# A fitted model's guesses for known or invented materials (not calculations)

Calculations on monoclinic LaSnF7 (space group P21) with ML-DFT-r2SCAN yield an electronic contribution to the dielectric constant of 2.14.
Calculations on orthorhombic KLaGe2 (space group Pmmn) with ML-DFT-r2SCAN yield a predicted energy gap of 0.00 eV.
With ML-r²SCAN+rVV10, we obtain for the (110) facet of monoclinic Tm24Co2AgTe4 (space group C2/m) an electron work function of 3.24 eV.
With ML-DFT-r2SCAN, we obtain for GdGe17Si6O47F (space group P1) an electronic contribution to the dielectric constant of 2.64.